1. Sb2Se2FCl (P4mm): ML-r2SCAN+rVV10 electron effective mass 0.253 electron masses
2. PdSe4S2Br2 (P-1): ML-r2SCAN+rVV10 electron effective mass 1.05 electron masses
3. Sr2MnBr6 (P21/c): ML-r2SCAN+U+rVV10 electron effective mass 4.5 electron masses
4. ReTeSeCl4 (I-4): ML-r2SCAN+rVV10 electron effective mass 7.5 electron masses
5. Cs2BaPa2O7 (I4/mmm): ML-DFT-r2SCAN electron effective mass 18.8 electron masses
6. (NH4)4Rh(NCa3)F6 (R32): ML-r2SCAN+rVV10 electron effective mass 2.53 electron masses
7. IrCu(BO3)2 (R-3): ML-DFT-r2SCAN electron effective mass 5.1 electron masses
8. Ge4H11Br2Sb (Pnma): ML-r2SCAN+rVV10 electron effective mass 0.74 electron masses
9. Mn2TaP3 (Cmc21): ML-DFT-r2SCAN electron effective mass 1.14 electron masses
10. Pa14V3Cl28O15F14 (Cmmm): ML-r2SCAN+U electron effective mass 20.1 electron masses
11. ordered Na1.5Li0.5TiSe3 (C2/m): ML-DFT-r2SCAN electron effective mass 1.88 electron masses
12. BaAg2GeSe2S2 (C2): ML-r2SCAN+rVV10 electron effective mass 0.28 electron masses